Learned estimates of DFT results for possibly hypothetical materials (not simulated directly):

Within ML-r²SCAN, Zn2P5 [Fdd2] (temperature: 300) is found to have an isotopically pure average lattice thermal conductivity at 300 K (r2SCAN, BTE) of 4.8 W/m·K.
La3BeScS7 [P63] (at 300 K) was studied in ML-r²SCAN, where its κ_lat without phonon-isotope scattering equals 2.10 W/m·K.
Within ML-r2SCAN+rVV10, ordered BaSe0.25Te0.75 [P-1] (temp. 300 K) is found to have a κ_lat without phonon-isotope scattering of 4.1 W/m·K.
MgGa2Te4 [I-4] (at 300 K) was studied in ML-r2SCAN+rVV10, where its κ_lat without phonon-isotope scattering equals 4.3 W/m·K.
Within ML-r2SCAN+U, CaFeP2S7 [P-1] (temp. 300 K) is found to have a κ_lat without phonon-isotope scattering of 0.90 W/m·K.
BaTaSbO6 [P-31c] was studied in ML-r²SCAN, where its isotopically pure average lattice thermal conductivity at 300 K (r2SCAN, BTE) equals 4.2 W/m·K.
Within ML-r²SCAN, Lu3LaO6 [Ia-3] (temperature: 300) is found to have an isotopically pure average lattice thermal conductivity at 300 K (r2SCAN, BTE) of 7.6 W/m·K.
Within ML-r²SCAN, In6Sn8S19 [P1] (at 300 K) is found to have a κ_lat without phonon-isotope scattering of 0.74 W/m·K.
Co2MgSiSe2S2 [Fmm2] (temp. 300 K) was studied in ML-r²SCAN, where its κ_lat without phonon-isotope scattering equals 6.4 W/m·K.
Gd2Si2O7 [Pnma] (temperature: 300) was studied in ML-r²SCAN, where its isotopically pure average lattice thermal conductivity at 300 K (r2SCAN, BTE) equals 4.6 W/m·K.
Within ML-r2SCAN+rVV10, Sr2TeSe5 [P21212] (at 300 K) is found to have a κ_lat without phonon-isotope scattering of 0.65 W/m·K.
Mg8PbBi6 [R-3] (temp. 300 K) was studied in ML-r2SCAN+rVV10, where its κ_lat without phonon-isotope scattering equals 0.88 W/m·K.
Within ML-r2SCAN+rVV10, Zn3PtO5 [P-1] is found to have an isotopically pure average lattice thermal conductivity at 300 K (r2SCAN, BTE) of 10.5 W/m·K.
Within ML-r2SCAN+U, PdMnVF6 [P4_2nm] (temp. 300 K) is found to have a κ_lat without phonon-isotope scattering of 4.5 W/m·K.
Within ML-r2SCAN+rVV10, Ga2SiTe [I-42d] (temperature: 300) is found to have an isotopically pure average lattice thermal conductivity at 300 K (r2SCAN, BTE) of 13.1 W/m·K.
Within ML-r²SCAN, GaAlS3 [P21/c] (temperature: 300) is found to have an isotopically pure average lattice thermal conductivity at 300 K (r2SCAN, BTE) of 3.4 W/m·K.